Provenance: each value below was estimated by a machine-learned model emulating the named method, and none was calculated or measured. Some random noise has been added.

The estimated HSE06 binding energy (separated minus paired, all defects neutral) for a pair of adjacent defects in Al2O3 (R-3c) comprising Bi occupying one Al site and a single Mo interstitial is 1.23 eV.
Q: What is the estimated HSE06 neutral-pair binding energy for α-Al2O3 with a single Al interstitial sitting right next to substitutional Ru on the Al site? A: 3.4 eV.
Evaluating the complex binding energy (sum of the two neutral formation energies minus that of the neutral pair) for an interstitial Zn atom next to Ru substituting for Ga in In0.5Ga0.5As, with In and Ga in alternate (001) planes (the real alloy is mostly random) with estimated HSE06 gives 0.59 eV.
If you need the pairing energy (isolated neutral defects minus neutral pair, positive if bound) for the nearest-neighbour configuration of the Te monovacancy and interstitial Ag in zinc-blende ZnTe, estimated HSE06 gives 2.3 eV.
With the estimated HSE06 functional, the binding energy (cost of moving the two defects far apart, all species neutral) for one C atom in place of a host N atom and an interstitial Mo atom in adjacent positions in the Si2N2O (Cmc21) lattice works out to 4.8 eV.
For an interstitial F atom in the first coordination shell of interstitial Ni in bulk 2H-WSe2, the association energy (energy released on pairing, with all species neutral) at the estimated HSE06 level of theory is 0.9 eV.
The defect-pair binding energy that estimated HSE06 assigns to substitutional Sb on the O site immediately neighbouring a single vanadium interstitial in hafnon, HfSiO4 (remark: all defects neutral) is 4.08 eV.
The predicted neutral-pair binding energy for a defect pair in TiO2 (P42/mnm) with Re at a site normally held by Ti next to one Au atom in an interstitial position, using estimated HSE06, is about 0.1 eV.
Note that the estimated HSE06 binding energy for the nearest-neighbour configuration of one Na atom in place of a host In atom and Na at an interstitial site in InP (remark: all defects neutral) is 2.18 eV.
For Nb at an interstitial site adjacent to one Nb atom in an interstitial position in β-Si3N4 (remark: all defects neutral), we find the estimated HSE06 binding energy to be about 2.3 eV.
Here the defect binding energy (pair and separate parts all uncharged, positive means bound) for Sb occupying one O site and the C-on-O substitution on neighbouring sites in quartz-type GeO2 is given by estimated HSE06 as about 2.3 eV.
The estimated HSE06 result for the neutral-pair binding energy of the Zn vacancy and the Co_Zn substitutional defect in adjacent positions in the InGaZnO4 (P2/m) lattice is 2.39 eV.
Result for one Mo atom in an interstitial position and one Li atom in an interstitial position on neighbouring sites in ZrSiO4 (I41/amd) (remark: all defects neutral), estimated HSE06 level, pair binding energy: 0.5 eV.
For wurtzite ZnO with an interstitial Zn atom sitting right next to Bi on the Zn sublattice, estimated HSE06 gives the pairing energy (isolated neutral defects minus neutral pair, positive if bound) as -0.32 eV.
Result for Mo at an interstitial site adjacent to an interstitial Cl atom in zinc-blende ZnS, estimated HSE06 level, pair binding energy (energy of the isolated neutral defects minus that of the neutral pair): 3.2 eV.
Q: What is the estimated HSE06 association energy (energy released on pairing, with all species neutral) for the Br-on-O substitution immediately neighbouring Fe substituting for Ge in rutile GeO2? A: 4.0 eV.
We report the estimated HSE06 binding energy (cost of moving the two defects far apart, all species neutral) for a complex of the Br-on-Sb substitution and Y on the Ga sublattice at nearest-neighbour separation in GaSb (F-43m) as 0.9 eV.
